Surrogate-model predictions

La(111)/NiGe(210) (MnP structure) stack / estimated r²SCAN+rVV10 (remark: this method has passed no lab check, and failed one on pairs that react) / work of separation W_sep: 2.95 J m-2
ZrMo2O8(20-1) [C2/c] grown on La2O3(0001) [P-3m1] / estimated r²SCAN+rVV10 / work of separation W_sep: 1.5 J m-2
Al(001)/Ti-terminated Ti3AlC2(0001) (312 MAX structure) stack / estimated r²SCAN+rVV10 (remark: this method has passed no lab check, and failed one on pairs that react) / work of separation W_sep: 3.99 J m-2
NbIr(101) [P4/mmm] grown on InSb(110) [F-43m] / estimated r²SCAN+rVV10 (remark: this method failed a lab check: work of separation) / work of separation W_sep: 1.84 J m-2
CaF2(111) [Fm-3m] grown on K2S(111) [Fm-3m] / estimated r²SCAN+rVV10 / work of separation W_sep: 0.22 J m-2
Pm-3m CsBr(110) on R-3c LaAlO3(10-14) / estimated r²SCAN+rVV10 / work of separation W_sep: 0.49 J m-2
C2/m In2Ge2O7(010) on Fm-3m CeO2(111) / estimated r²SCAN+rVV10 / work of separation W_sep: 1.15 J m-2
LaAlO3(110) [Pm-3m] grown on SiC2N4(110) [Pn-3m] / estimated r²SCAN+rVV10 / work of separation W_sep: 1.17 J m-2
Ir(001)/CeO2(110) (fluorite structure) stack / estimated r²SCAN+rVV10 (remark: this method failed a lab check: a work of adhesion's change between two substrates) / work of separation W_sep: 2.07 J m-2
LaMg3(111) [Fm-3m] grown on Ti6O(10-10) [P-31c] / estimated r²SCAN+rVV10 / work of separation W_sep: 3.01 J m-2
LiGa(111) [Fd-3m] grown on BeS(110) [F-43m] / estimated r²SCAN+rVV10 (remark: this method failed a lab check: work of separation) / work of separation W_sep: 0.45 J m-2
Ru(0001) on Nb2C(01−12) (anti-CdI2 structure) / estimated r²SCAN+rVV10 (remark: this method has passed no lab check, and failed one on pairs that react) / work of separation W_sep: 4.32 J m-2
P6/mmm MgB2(10-11) on Im-3m Ta(111) / estimated r²SCAN+rVV10 / work of separation W_sep: 3.58 J m-2
CoSi(110) [P213] grown on MnIr(110) [P4/mmm] / estimated r²SCAN+rVV10 / work of separation W_sep: 3.99 J m-2
Na(110)/YAlO3(010) (orthorhombic perovskite structure) stack / estimated r²SCAN+rVV10 (remark: this method failed a lab check: a work of adhesion's change between two substrates) / work of separation W_sep: 1.78 J m-2
ZnO(11-20) [P63mc] grown on CsS(011) [Immm] / estimated r²SCAN+rVV10 / work of separation W_sep: 0.6 J m-2
Co2MnSi(110) [Fm-3m] grown on TaRu(101) [P4/mmm] / estimated r²SCAN+rVV10 / work of separation W_sep: 4.44 J m-2
V(111) [Im-3m] grown on NiSi2(111) [Fm-3m] / estimated r²SCAN+rVV10 / work of separation W_sep: 4.35 J m-2
P63/mmc Hf(0001) on Pm-3m CsCl(100) / estimated r²SCAN+rVV10 (remark: this method failed a lab check: work of separation) / work of separation W_sep: 0.86 J m-2
HfTe3(001) [P21/m] grown on Ru(10-10) [P63/mmc] / estimated r²SCAN+rVV10 / work of separation W_sep: 2.06 J m-2
Pm-3m HfRu(110) on I4mm BaSrTi2O6(100) [perovskite (110)] / estimated r²SCAN+rVV10 (remark: this method failed a lab check: work of separation) / work of separation W_sep: 2.39 J m-2
AlTi4N3(0001) [P63/mmc] grown on KMnF3(111) [Pm-3m] / estimated r²SCAN+rVV10 (remark: this method failed a lab check: work of separation) / work of separation W_sep: 2.48 J m-2
Fm-3m Co2MnSn(100) on I-42d MgSiAs2(101) / estimated r²SCAN+rVV10 (remark: this method failed a lab check: work of separation) / work of separation W_sep: 2.5 J m-2
Zr2Si(001) [I4/mcm] grown on Ti3AlC(100) [Pm-3m] / estimated r²SCAN+rVV10 / work of separation W_sep: 4.13 J m-2
Th(110) [Fm-3m] grown on InP(100) [F-43m] / estimated r²SCAN+rVV10 (remark: this method failed a lab check: work of separation) / work of separation W_sep: 3.08 J m-2
RhTe(10-11) [P63/mmc] grown on CrI3(0001) [R-3] / estimated r²SCAN+rVV10 (remark: this method failed a lab check: work of separation) / work of separation W_sep: 0.37 J m-2
Ni2B(110) [I4/mcm] grown on CaAg(010) [Cmcm] / estimated r²SCAN+rVV10 / work of separation W_sep: 2.56 J m-2
Pm-3m BaMoO3(100) on I4/mcm TiSb2(112) / estimated r²SCAN+rVV10 / work of separation W_sep: 1.66 J m-2
Pd5B2(201) [C2/c] grown on C(0001) [P63/mmc] / estimated r²SCAN+rVV10 / work of separation W_sep: 0.65 J m-2
Zr5Si3(10-10) [P63/mcm] grown on CaS(100) [Fm-3m] / estimated r²SCAN+rVV10 (remark: this method failed a lab check: work of separation) / work of separation W_sep: 1.32 J m-2
Cu3Ge(100) [Pmmn] grown on NiGe(011) [Pnma] / estimated r²SCAN+rVV10 / work of separation W_sep: 2.1 J m-2
Li(110) on ThO2(111) (fluorite structure) / estimated r²SCAN+rVV10 (remark: this method failed a lab check: a work of adhesion's change between two substrates) / work of separation W_sep: 0.74 J m-2